# Output of a DFT surrogate for possibly hypothetical materials

According to ML-r2SCANh, YVO4 (yttrium orthovanadate) (space group #63) has a volume per atom of 14.9 Å³/atom.
According to ML-r²SCAN, BaNiSi2O6 (space group #15) has an electronic polarizability of 12.5 Å³ per formula unit.
At the ML-r²SCAN level, Zn21In14Pd5 (space group Fm-3m) shows a volume per atom of 18.4 Å³/atom.
According to ML-r2SCAN+rVV10, C14H28N4O18S2V2 (space group #2) has a 44 component of the elastic stiffness tensor in Voigt notation of 12.0 GPa.
According to ML-r²SCAN, CoCuP4Pd6 (space group P-4m2) has a vF,rms of 4.18 ×10⁵ m/s.
According to ML-r²SCAN, Zr2InAl2 intermetallic (space group #12) has a total solar absorptance of an opaque surface of 46.1 %.
According to ML-r²SCAN, Ni5Ga2SiB2 (space group #127) has a reflectance R(λ_dip) of 42.0 %.
At the ML-r²SCAN level, a neutral silver monovacancy in AgIn intermetallic (space group #59) (μ_Ag at the Ag-rich limit) shows an energy of formation with atoms fixed at their unrelaxed positions of 0.53 eV.
According to ML-r²SCAN, TaLuMo2 intermetallic (space group #123) has an absorptive part of the interband relative permittivity at 3 eV of 17.5.
According to ML-r²SCAN, Tb2Ni2In (space group Cmmm) has a worst-axis ρ0λ of 27.7 ×10⁻¹⁶ Ω m².
At the ML-r2SCAN+rVV10 level, CaTh2InSb4 (space group Pn-3m) shows an electronic density of states N(EF) with SO coupling of 0.366 per eV per atom.
According to ML-r²SCAN, FeBReO6 (space group #113) has an E_coh of 5.85 eV per atom.